compound  theory  remark  gate threshold voltage shift [V]
amorphous SiO2/HfO2 stack with an oxide layer whose cations are 75% niobium and 25% thulium  ML-r2SCAN meta-GGA  a learned potential made the glass; this method failed a lab check; the HfO2 is largely crystalline  -0.11
a-SiO2/(Ga,Cs)Ox/a-HfO2 (interlayer with Ga:Cs = 50:50 and 3.6×10¹⁴ cations cm⁻²)  ML-r2SCAN meta-GGA  a learned potential made the glass; this method failed a lab check; the HfO2 is largely crystalline  -1.07
amorphous SiO2/HfO2 stack with an oxide layer whose cations are 75% titanium and 25% dysprosium  ML-r2SCAN meta-GGA  a learned potential made the glass; this method failed a lab check; the HfO2 is largely crystalline  -0.12
amorphous SiO2/HfO2 with an oxide layer of 50% Cs and 50% Sc  ML-r2SCAN meta-GGA  a learned potential made the glass; this method failed a lab check; the HfO2 is largely crystalline  -1.09
amorphous SiO2/HfO2 with an oxide layer of 75% W and 25% Dy  ML-r2SCAN meta-GGA  a learned potential made the glass; this method failed a lab check; the HfO2 is largely crystalline  -0.20
amorphous SiO2/HfO2 stack with an oxide layer whose cations are 50% boron and 50% titanium  ML-r2SCAN meta-GGA  a learned potential made the glass; this method failed a lab check; the HfO2 is largely crystalline  -0.11
amorphous SiO2/HfO2 stack with an oxide layer whose cations are 50% neodymium and 50% titanium  ML-r2SCAN meta-GGA  a learned potential made the glass; this method failed a lab check; the HfO2 is largely crystalline  -0.30
amorphous SiO2/HfO2 with an oxide layer of 75% Tl and 25% Cs  ML-r2SCAN meta-GGA  a learned potential made the glass; this method failed a lab check; the HfO2 is largely crystalline  -1.46
amorphous SiO2/HfO2 with an oxide layer of 75% Rb and 25% Sc  ML-r2SCAN meta-GGA  a learned potential made the glass; this method failed a lab check; the HfO2 is largely crystalline  -1.67
amorphous SiO2/HfO2 stack with an oxide layer whose cations are 75% sodium and 25% germanium  ML-r2SCAN meta-GGA  a learned potential made the glass; this method failed a lab check; the HfO2 is largely crystalline  -1.22
amorphous SiO2/HfO2 stack with an oxide layer whose cations are 75% gadolinium and 25% molybdenum  ML-r2SCAN meta-GGA  a learned potential made the glass; this method failed a lab check; the HfO2 is largely crystalline  -0.34
a-SiO2/(Ag,W)Ox/a-HfO2 (interlayer with Ag:W = 50:50 and 3.6×10¹⁴ cations cm⁻²)  ML-r2SCAN meta-GGA  a learned potential made the glass; this method failed a lab check; the HfO2 is largely crystalline  -0.68
amorphous SiO2/HfO2 stack with an oxide layer whose cations are 50% indium and 50% vanadium  ML-r2SCAN meta-GGA  a learned potential made the glass; this method failed a lab check; the HfO2 is largely crystalline  -0.14
amorphous SiO2/HfO2 with an oxide layer of 75% Ca and 25% W  ML-r2SCAN meta-GGA  a learned potential made the glass; this method failed a lab check; the HfO2 is largely crystalline  -0.67
amorphous SiO2/HfO2 stack with an oxide layer whose cations are 75% gadolinium and 25% boron  ML-r2SCAN meta-GGA  a learned potential made the glass; this method failed a lab check; the HfO2 is largely crystalline  -0.36
amorphous SiO2/HfO2 stack with an oxide layer whose cations are 50% calcium and 50% gallium  ML-r2SCAN meta-GGA  a learned potential made the glass; this method failed a lab check; the HfO2 is largely crystalline  -0.46
amorphous SiO2/HfO2 stack with an oxide layer whose cations are 75% molybdenum and 25% aluminum  ML-r2SCAN meta-GGA  a learned potential made the glass; this method failed a lab check; the HfO2 is largely crystalline  -0.08
amorphous SiO2/HfO2 stack with an oxide layer whose cations are 75% molybdenum and 25% barium  ML-r2SCAN meta-GGA  a learned potential made the glass; this method failed a lab check; the HfO2 is largely crystalline  -0.67
amorphous SiO2/HfO2 stack with an oxide layer whose cations are 75% polonium and 25% gadolinium  ML-r2SCAN meta-GGA  a learned potential made the glass; this method failed a lab check; the HfO2 is largely crystalline  -0.80
amorphous SiO2/HfO2 stack with an oxide layer whose cations are 75% tungsten and 25% cerium  ML-r2SCAN meta-GGA  a learned potential made the glass; this method failed a lab check; the HfO2 is largely crystalline  -0.39
amorphous SiO2/HfO2 stack with an oxide layer whose cations are 75% thallium and 25% lead  ML-r2SCAN meta-GGA  a learned potential made the glass; this method failed a lab check; the HfO2 is largely crystalline  -1.11
amorphous SiO2/HfO2 stack with an oxide layer whose cations are 50% gadolinium and 50% tantalum  ML-r2SCAN meta-GGA  a learned potential made the glass; this method failed a lab check; the HfO2 is largely crystalline  -0.21
amorphous SiO2/HfO2 stack with an oxide layer whose cations are 75% neodymium and 25% titanium  ML-r2SCAN meta-GGA  a learned potential made the glass; this method failed a lab check; the HfO2 is largely crystalline  -0.43
amorphous SiO2/HfO2 stack with an oxide layer whose cations are 75% neodymium and 25% lutetium  ML-r2SCAN meta-GGA  a learned potential made the glass; this method failed a lab check; the HfO2 is largely crystalline  -0.50